monolayer SnS on Zn(10-10) by ML-r²SCAN+rVV10 → W_ad (unrelaxed) 0.52 J/m²
triclinic AlGa3Pt4Rh12 [P1, triclinic] by ML-r2SCAN → enthalpy of formation -0.33 eV/atom
non-crystalline As7Sb7Se86 (at.%) by ML-r²SCAN+rVV10 (remark: a learned potential made the glass) → ΔE_f 0.04 eV/atom
tetragonal Ba2PdPt4Sn3 [P-4m2, tetragonal] by ML-r2SCAN → estimated E_g 0.00 eV